Machine-learning estimates for real and hypothetical materials (not calculations).

[ML-r2SCAN+rVV10] silver copper platinum sulfide (AgCuPtS2) in P21/c: average electron effective mass = 0.41 m₀
[ML-r2SCAN+U] VSiO(PO4)2 in P-1: average electron effective mass = 12.3 m₀
[ML-r2SCAN+rVV10] cesium silver thorium sulfide (CsAgThS3) in Cmcm: average electron effective mass = 1.24 m₀
[ML-r2SCAN+rVV10] B6H5BrCr2O in P1: average electron effective mass = 4.2 m₀